Calculated results with some random noise added

At the approximate HSE06 level, B on Si's site next to a vacancy of O in alpha-quartz SiO2 in P3221 shows a pairing energy for Fermi energy at mid-gap (positive means attraction) of 1.85 eV.
According to approximate HSE06, a defect pair of Lu substituting for Hf and S substituting for O (LuHf–SO) in baddeleyite-type HfO₂ (remark: a level of Lu_Hf–S_O may be missing) has a pairing energy for Lu_Hf (q = -1) + S_O (q = +2) → (Lu_Hf-S_O) (q = +1) (positive means attraction) of 0.33 eV.